These calculated values have been blurred a little, so none is exact

{"formula": "monoclinic HfO2", "sg": "P21/c", "case": "complex of S replacing an O atom and a W atom occupying a Hf site", "xc": "approximate HSE06", "remark": "some electrons of S_O–W_Hf(-3) may be the host's own; some electrons of S_O–W_Hf(-4) may be the host's own; a level of S_O–W_Hf may be missing", "transition level above valence band (-3/-4) [eV]": 6.32}
{"formula": "alpha-Al2O3", "sg": "R-3c", "case": "substitutional N on the O site next to the H_i defect", "xc": "approximate HSE06", "remark": "N_O–H_i(+4) may not be converged; the host may rearrange around N_O–H_i(+4)", "transition level for +4/+2 relative to the VBM [eV]": 0.77}
{"formula": "silicon", "case": "vacant Si site in the first coordination shell of P substituting for Si", "xc": "approximate HSE06", "+1/0 ionization level above the VBM [eV]": 0.22}
{"formula": "monoclinic Ga2O3", "case": "Zn on Ga's site next to interstitial Li", "xc": "approximate HSE06", "fixed-charge binding energy for Zn_Ga(0) + Li_i(+1) → Zn_Ga–Li_i(+1) [eV]": 0.56}
{"formula": "wurtzite GaN", "sg": "P63mc", "case": "vacant N site beside Mg at a Ga site", "xc": "approximate HSE06", "charge-conserving binding energy for Mg_Ga(-1) + v_N(+1) → Mg_Ga–v_N(0) [eV]": 0.47}
{"formula": "zincite (ZnO)", "case": "nearest-neighbor pair of a vacancy on the O site and S in place of one O atom", "xc": "approximate HSE06", "neutral-state association energy [eV]": 0.47}
{"formula": "3C-SiC", "case": "complex of P occupying one Si site and a vacancy on the C sublattice at nearest-neighbour separation", "xc": "approximate HSE06", "E_B (neutral) [eV]": 1.14}
{"formula": "alpha-quartz SiO2", "sg": "P3221", "case": "complex of Hf at a Si site and interstitial O", "xc": "approximate HSE06", "binding energy with the Fermi level at mid-gap [eV]": 0.19}